Estimates only: a machine-learned model predicted what each named method would give, and no value below is a calculation or measurement. Some random noise has been added.

The ML-predicted HSE06 value of the defect-pair binding energy (all species neutral, positive for attraction) for the Mn-on-Zn substitution and Zr on the Zn sublattice on neighbouring sites in wurtzite ZnO is 0.7 eV.
For the relaxed interfacial work of separation of Na(110)/ZrO2(111) (baddeleyite structure) with B at 1.38 monolayer coverage between film and substrate (remark: not checked against measurements), ML-predicted r2SCAN yields about 0.54 J/m².
Evaluating the impurity-modified work of separation for the Ca(111)/Al-ended Ti2AlC(0001) (211 MAX structure) stack with F impurities at 5.2e14 cm⁻² between the layers (remark: not checked against measurements) with ML-predicted r2SCAN gives 1.54 J/m².
As for the S_i defect at the VGe2/Si(111) interface (remark: an idealized interface), the interfacial segregation energy (energy at the preferred interface site, taking the semiconductor interior as zero) with ML-predicted r2SCAN comes out at -2.4 eV.
